Learned estimates of DFT results for real and hypothetical materials (not first-principles results)

Tl2IrF8 (C2/m) was studied in ML-r²SCAN+rVV10, where its unscreened plasma frequency equals 1.03 eV.